monoclinic Na₃Ca₂AuO₆ (C2/m) by ML-r2SCAN → predicted band gap 2.19 eV
tetragonal Sr₇LaAl₈In₁₆Au₈ (P4/mmm) by ML-r2SCAN → shear modulus 30.7 GPa
Zr3Fe2Co4O15 (P61) by ML-r2SCAN → static dielectric constant 18.8
Fm-3m Al(110) on Ibam SiS2(100), fit 3 by ML-r2SCAN+rVV10 (remark: this method failed a lab check) → work of separation 0.17 J/m²
Fd-3m La2Zr2O7(110) on Fd-3m Ge(100) by ML-r2SCAN+rVV10 with HSE06 band edges → valence offset (film less substrate) -3.68 eV
Yb3Si5 on CdTe(001) by ML-r2SCAN → interface energy 0.14 J/m²
monoclinic Mg₃(VO₄)₂ (P2₁/c) by ML-HSEsol → formation energy -2.74 eV per atom
C6H6N4O4 (P-1) by ML-r2SCAN (remark: without LO-TO splitting) → highest zone-center phonon 3304 cm⁻¹
In (P63/mmc), dilute Si solute by ML-r2SCAN → heat of solution from its element 1.18 eV
MgRh on ZnO(10-10) by ML-r2SCAN with HSE06 band edges (remark: this method failed a lab check) → electron barrier -0.05 eV
orthorhombic MnSbO₂(PO₄) (Pbcn), neutral vacancy on the Mn sublattice, Mn-rich by ML-r2SCAN+U → formation energy 5.62 eV
amorphous AsTeSe (atomic ratio As:Te:Se = 43:21:36) by ML-r2SCAN+rVV10 (remark: a learned potential made the glass) → Young's modulus 16.7 GPa
Mn4GeS2 (Cmcm), (010) surface by ML-r2SCAN+rVV10 → work function 4.52 eV
monoclinic Na₆Pd₃TeS₅ (Cm) by ML-r2SCAN and HSE06 → static dielectric constant 11.0
amorphous SiO2/HfO2 with an oxide layer of 75% Ti and 25% Te by ML-r2SCAN (remark: a learned potential made the glass; this method failed a lab check; the HfO2 is largely crystalline) → threshold shift -0.370 V
Zn₀.₀₆₂₅Cd₀.₉₃₇₅Se/Zn₀.₃₇₅Cd₀.₁₂₅Mg₀.₅Se heterojunction, strained to Zn₀.₁₂₅Cd₀.₈₇₅Se (001) by ML-HSE06 + spin-orbit coupling (remark: this method failed a lab check) → electron barrier from the first layer into the second 0.80 eV
RbIO4 (I41/a), interstitial Rb by ML-DD-RSH-CAM (remark: further charges may be stable) → transition level above valence band (+1/0) 6.13 eV
monoclinic Al₂Zr₂O₇ (P2₁/c) by ML-DD-r2SCANH with spin-orbit coupling → predicted band gap 7.14 eV
tetragonal Pd₉Cu₂Te(001) surface (P4/mmm) by ML-r2SCAN → work function 4.77 eV
Ti3IrSe8 (R-3m) by ML-HSE06 → predicted band gap 0.00 eV
a-Sn₀.₉Zr₀.₁O₂ on a ML WS₂ substrate by ML-r2SCAN with hybrid band edges (remark: a learned potential made the glass; this method failed a lab check) → electron barrier -1.54 eV
Ca3Ag4In4 (Immm) by ML-r2SCAN → formation energy -0.35 eV per atom
orthorhombic Sc₂NiSi₃ (Fmmm) by ML-PBEsol → bulk modulus 121 GPa
tetragonal NbCo₆PtRh₄ (I4/mmm) by ML-r2SCAN → bulk modulus 217 GPa
monoclinic Cs₃HgTe₃ (C2/c) by ML-r2SCAN+rVV10 → mean lattice thermal conductivity with one isotope of each element at 300 K by the Boltzmann equation in r2SCAN 0.273 W/(m K)
Rh3S (Cmcm), (001) surface by ML-r2SCAN → work function 4.79 eV
melt-quenched amorphous Ta-doped SiO2 (7 cation % Ta) by ML-r2SCAN (remark: a learned potential made the glass) → formation energy -2.92 eV/atom
a-ZrO₂ with an Os₃Ir metal gate, with 4.5 interfacial O atoms per nm² by ML-r2SCAN (remark: a learned potential made the glass; this method failed a lab check) → effective work function 5.06 eV
film of cubic BaTe (100) on hexagonal ZnO (0001)B, lattice match 2 by ML-r2SCAN+rVV10 (remark: this method failed a lab check) → work of separation 1.20 J/m²
amorphous CoTaB (atomic ratio Co:Ta:B = 64:19:17) by ML-r2SCAN (remark: a learned potential made the glass) → density 11.05 g/cm³
monoclinic Mg₂Si₂As₃P (C2), C-on-P substitution by ML-HSE06 (remark: further charges may be stable) → transition level above valence band (+1/0) 0.01 eV
Si₀.₁₂₅Ge₀.₈₇₅/Si₀.₀₃₁₂₅Ge₀.₉₆₈₇₅ heterojunction, strained to Si (110) by ML-HSE06 + spin-orbit coupling (remark: this method failed a lab check) → hole barrier from the first layer into the second -0.10 eV